Estimated by a model fitted to DFT

## R-3m PtCoO2(01-12) on Pnma LaLuO3(001)
ML-predicted r²SCAN+rVV10 results
remark: this method failed a lab check: work of separation
work of separation: 1.87 J m-2